ML estimates for possibly hypothetical materials (not first-principles results)

crystal	space group	functional	direct absorption onset at α = 10 μm⁻¹ [eV]
Ti2Pd2InBi	I-42d	ML-r2SCAN shifted to the HSE06 gap+SOC	1.12
Mn4As6N12S	#217	ML-r2SCAN shifted to the HSE06 gap	4.33
H33C17N5Cl4O5	#4	ML-r2SCAN+rVV10 shifted to the HSE06 gap	4.96
Cs2ReBrCl5	#107	ML-r2SCAN+rVV10 shifted to the HSE06 gap	3.64
K2NaScF6	#14	ML-r2SCAN+rVV10 shifted to the HSE06 gap	9.78
Rb2SrNb2O7	#12	ML-r2SCAN shifted to the HSE06 gap	4.85
C18H16S2	#2	ML-r2SCAN+rVV10 shifted to the HSE06 gap	3.40
Ni2WTe4	#121	ML-r2SCAN+rVV10 shifted to the HSE06 gap	1.40
iron diindium tetraselenide	#121	ML-r2SCAN+rVV10 shifted to the HSE06 gap	2.89
FeAs4	#12	ML-r2SCAN shifted to the HSE06 gap	1.77
Ac2CoMnO6	C2/m	ML-r2SCAN+U shifted to the HSE06 gap	3.00
RbLa4EuCu2Cl16	#42	ML-r2SCAN shifted to the HSE06 gap+SOC	4.10